compound & space group & case & functional & remark & result \\
\hline
non-crystalline (WO$_3$)$_{0.54}$(SiO$_2$)$_{0.46}$ & - & - & ML-r2SCAN+rVV10 & a learned potential made the glass & density 4.18 g/cm³ \\
Pt$_3$In$_7$ & Im$\bar{3}$m & neutral platinum vacancy, Pt-rich & ML-r²SCAN & - & defect formation energy 2.10 eV \\